This document contains no calculations or measurements, only machine-learned estimates of what each named method would give. Some random noise has been added.

The surrogate HSE06 number for the defect-pair binding energy of the first-neighbour pair formed by Br occupying one Se site and interstitial Cr in zinc-blende ZnSe (remark: all defects neutral) is 0.4 eV.
If you need the energy of segregation (dopant at the optimal interface site minus dopant in the semiconductor) for an interface between TiRh3 and Si(001) containing Se on a host lattice site (remark: an idealized interface), surrogate r2SCAN gives -1.8 eV.
Method: surrogate HSE06; property: total cluster binding energy; structure: a cluster of one Te and three Zn substituted next to a vacancy in Si (Fd-3m) (remark: all defects neutral); value: 8.2 eV.
If you need the interfacial work of separation (both surfaces relaxed, impurity retained by the one that binds it more strongly) for the Os(0001)-on-VB(111) (CrB structure) interface carrying H at 1/2 monolayer coverage (remark: not checked against measurements), surrogate r2SCAN gives about 3.3 J/m².
If you need the overall cluster binding energy (all species neutral, positive when more stable than the fully separated parts) for a cluster of three In and one Sb substituted next to a vacancy in Si (Fd-3m), surrogate HSE06 gives 6.2 eV.
For substitutional Bi on the Si site at the interface of Si(001) with an overlayer of amorphous Ho2Si2O7 (remark: an idealized interface; a learned potential made the glass), the surrogate r2SCAN segregation energy (best interface site versus semiconductor bulk, negative values favour pile-up) is about -0.5 eV.
Entry for interstitial Nb at the amorphous Y2O3/Si(001) interface (remark: an idealized interface; a learned potential made the glass): surrogate r2SCAN minimum segregation energy (interface minus semiconductor interior, at the most favourable site) = -0.1 eV.
If you need the relaxed separation work for orthorhombic perovskite-type LaGaO3(100) covered first with 11.7 atoms of B per square nanometre and then with Cu(111) (remark: this method failed a lab check: a work of adhesion's change between two substrates), surrogate r2SCAN+rVV10 gives 2.0 J/m2.
Density functional theory with surrogate HSE06 puts the defect binding energy (pair and separate parts all uncharged, positive means bound) for the nearest-neighbour configuration of a single vanadium interstitial and the Li_Ge substitutional defect in quartz-type GeO2 at 9.64 eV.
For Cu(111) in contact with ZrO2-ended BaZrO3(001) (cubic perovskite structure) across an interface containing P at 1/2 monolayer coverage (remark: not checked against measurements), the relaxed work of separation at the surrogate r2SCAN level of theory is 0.3 J/m2.
